Learned estimates of DFT results for materials that may not exist (not first-principles results).

[ML-r2SCAN] HfV6Ba6 (P6/mmm): shear elastic modulus = 9.1 GPa
[ML-r²SCAN+U] thallium chromium fluoride (TlCrF4) (C2/c): shear elastic modulus = 24.1 GPa
[ML-r²SCAN+U] Er5(BO3)2F9 (C2/c): shear elastic modulus = 59 GPa
[ML-r²SCAN+rVV10] SiSe4 (I-42d): shear elastic modulus = 11.0 GPa
[ML-r2SCAN] SrCa6LaMg2ScAl (P-43m): shear elastic modulus = 14.8 GPa
[ML-PBEsol] Ca-Hf-Ni-Sn compound CaHf14NiSn8 (P3m1): shear elastic modulus = 59 GPa
[ML-r²SCAN+rVV10] Y2Sn2BiSb2 (Cm): shear elastic modulus = 33.3 GPa
[ML-r2SCAN] Sc6Ni15Si7 (R-3m): shear elastic modulus = 89 GPa
[ML-r²SCAN+rVV10] vanadium nickel arsenide (VNi7As2) (I4/mmm): shear elastic modulus = 66 GPa
[ML-r2SCAN] Rb2Na4Mg3Br5Cl10 (P31): shear elastic modulus = 7.3 GPa
[ML-r2SCAN] Li2HoScGa4Te4S6 (P-1): shear elastic modulus = 17.6 GPa
[ML-r2SCAN] Sr-Mn-In-Pd compound SrMn12In3Pd2 (I41/a): shear elastic modulus = 39.2 GPa